Rough figures, taken from calculations and perturbed at random.

What does approximate r2SCAN+rVV10 with HSE06 band edges give for the CBM of BaTiO3 relative to CdP2 of a tetragonal BaTiO3(110)/orthorhombic CdP2(100) stack? about -1.5 eV.
Here the CBM of SrTe relative to ZnSiAs2 for a cubic SrTe(100)/tetragonal ZnSiAs2(110) stack is given by approximate r2SCAN+rVV10 with HSE06 band edges as -0.4 eV.
The approximate r2SCAN+rVV10 with HSE06 band edges prediction for the CBM of AlInAs2 relative to Si of a tetragonal AlInAs2(001) [zincblende (100)]/cubic Si(100) stack is about -0.67 eV.
The short answer is that the approximate r2SCAN+rVV10 with HSE06 band edges CBM of MgRh2O4 relative to ZrS3 for a cubic MgRh2O4(110)/monoclinic ZrS3(001) stack is about 1.2 eV.
For a system consisting of an orthorhombic Ba2ZnBi2(010)/cubic PbTe(100) stack, the approximate r2SCAN+rVV10 with HSE06 band edges CBM of Ba2ZnBi2 relative to PbTe is 0.88 eV.
